Machine-learning estimates (not simulated directly):

Compound & Symmetry & Functional & Remark & Result \\
\hline
MnGa2I8 & C2/m & ML-HSE06 hybrid DFT & - & predicted band gap 2.9 eV \\
Zn0.125Mg0.875S0.3125Se0.6875/GaAs0.4375Sb0.5625 interface on a (001) Zn0.875Cd0.125Se substrate & - & ML-HSE06 + SOC & this method failed a lab check & valence band step from GaAs0.4375Sb0.5625 to Zn0.125Mg0.875S0.3125Se0.6875 -2.4 eV \\
monolayer Sb2Te3 on a Td-MoTe2 electrode & - & ML-r²SCAN+rVV10 with HSE06 band edges & this method failed a lab check & n-type Schottky barrier 0.3 eV \\
FeCo2Ga on GaAs(110) & - & ML-r²SCAN with HSE06 band edges & this method failed a lab check & n-type Schottky barrier 0.5 eV \\
FeMn2O5 & P21/m & ML-r2SCAN meta-GGA & - & electronic contribution to the dielectric constant from r2SCAN 8 \\
amorphous zirconium silicon barium oxide (Zr0.56Si0.38Ba0.06O1.94) & - & ML-r²SCAN+rVV10 & a learned potential made the glass & mass density (ρ) 4.3 g/cc \\
AgSbO2 & R3m & ML-r2SCAN meta-GGA & - & high-frequency dielectric constant 5.2 \\
Cu2BaP2Se6 & P-1 & ML-r²SCAN+rVV10 & - & hole effective mass mh* 1.5 m_e \\